# Neural-network predictions for known or invented materials (not calculations)

| compound | space group | theory | result |
|---|---|---|---|
| Zn2Bi3 | P2_1/m | ML-r²SCAN+rVV10 | free-carrier plasma frequency 5.05 eV |
| Fe3Tc5NiGe2W2 | I4mm | ML-r2SCAN meta-GGA | free-carrier plasma frequency 2.96 eV |
| Sc3In2Sn | P4/mmm | ML-r2SCAN meta-GGA | free-carrier plasma frequency 3.79 eV |
| Ag2Ti2Ir3 | P2/m | ML-r2SCAN meta-GGA | free-carrier plasma frequency 3.72 eV |
| Mg5B2SbPd8Au | C2/m | ML-r2SCAN meta-GGA | free-carrier plasma frequency 4.18 eV |
| InBi8Sb10As10Pd | C2 | ML-r2SCAN meta-GGA | free-carrier plasma frequency 2.08 eV |
| Cr2FeBeN | P4/mmm | ML-r2SCAN meta-GGA | free-carrier plasma frequency 3.15 eV |
| ScRh6Mg5 | Cmmm | ML-r2SCAN meta-GGA | free-carrier plasma frequency 5.62 eV |
| Rh2InTe | P2_1/c | ML-r2SCAN meta-GGA | free-carrier plasma frequency 2.37 eV |
| Ca2YAg3 | Cmmm | ML-r2SCAN meta-GGA | free-carrier plasma frequency 4.79 eV |
| TiWIr6 | P1 | ML-r²SCAN, from the Fermi surface | average plasma frequency ωp 4.40 eV |
| AlHf | Cmmm | ML-r2SCAN meta-GGA | free-carrier plasma frequency 4.98 eV |
| TmAl4V6PtAu3 | Pmma | ML-r2SCAN meta-GGA | free-carrier plasma frequency 2.25 eV |
| Hf2MoFe | P-62m | ML-r2SCAN meta-GGA | free-carrier plasma frequency 3.29 eV |
| Ti6Ga2CN | Fm-3m | ML-r2SCAN meta-GGA | free-carrier plasma frequency 2.75 eV |
| TaAl6Pt24S6 | P-62c | ML-r2SCAN meta-GGA | free-carrier plasma frequency 2.28 eV |
| CaMn2Ni | Cmcm | ML-r2SCAN meta-GGA | free-carrier plasma frequency 2.65 eV |
| Na2MnSb | P4/mmm | ML-r2SCAN meta-GGA | free-carrier plasma frequency 2.11 eV |
| CaEu2ReO6 | P21/c | ML-r2SCAN meta-GGA | free-carrier plasma frequency 0.43 eV |
| Mg14HfIr | Pm | ML-r2SCAN meta-GGA | free-carrier plasma frequency 3.73 eV |
| AgSF | P-1 | ML-r2SCAN meta-GGA | free-carrier plasma frequency 2.18 eV |
| Sc4MgS | F-43m | ML-r2SCAN meta-GGA | free-carrier plasma frequency 1.25 eV |
| V3W3Si2 | R-3 | ML-r²SCAN+rVV10 | free-carrier plasma frequency 3.15 eV |
| YGaGe | Pnma | ML-r2SCAN meta-GGA | free-carrier plasma frequency 2.58 eV |